Surrogate-model predictions

Calculations on Zn(0001) in contact with ThO$_{2}$(111) with ML-r²SCAN+rVV10 (remark: this method failed a lab check: a work of adhesion's change between two substrates) yield an interfacial cleavage energy of 0.6 J m⁻². Calculations on R-3m PdCoO2(0001) on I4/mcm Mo5Si3(100) with ML-r²SCAN+rVV10 yield a work of separation (WoS) of 5.3 J m⁻². With ML-r²SCAN+rVV10, we obtain for CdSe(11$\bar{2}$0) [P6$_{3}$mc] on BeSe(100) [F$\bar{4}$3m] a work of separation (WoS) of 0.9 J m⁻². Calculations on W(110) [Im$\bar{3}$m] on LiPb(10$\bar{1}$1) [R$\bar{3}$m] with ML-r²SCAN+rVV10 yield a work of separation (WoS) of 2.3 J m⁻². Calculations on PaIr$_{3}$(111) [Pm$\bar{3}$m] on YP(100) [Fm$\bar{3}$m] with ML-r²SCAN+rVV10 yield a work of separation (WoS) of 2.4 J m⁻². Calculations on V$_{3}$Sn(110) [Pm$\bar{3}$n] on Nb$_{5}$Se$_{4}$(100) [I4/m] with ML-r²SCAN+rVV10 yield a work of separation (WoS) of 3.2 J m⁻². Calculations on P-3m1 PtTe2(0001) on I4/mcm Ta5Ge3(110) with ML-r²SCAN+rVV10 yield a work of separation (WoS) of 1.9 J m⁻². With ML-r²SCAN+rVV10, we obtain for Re(0001) [P6$_{3}$/mmc] on SiO$_{2}$(10$\bar{1}$0) [P3$_{2}$21] (remark: this method failed a lab check: work of separation) a work of separation (WoS) of 3 J m⁻².